Pbcn Mo2C(010) on P21/m ZrS3(001) | ML-r2SCAN+rVV10 with HSE06 band edges (remark: this method failed a lab check) | electron barrier: 0.2 eV